According to ML-r²SCAN with HSE06 band edges, a film of ScCu on Si(111), with Se segregated at the interface (remark: this method failed a lab check) has an electron barrier of 0.25 eV.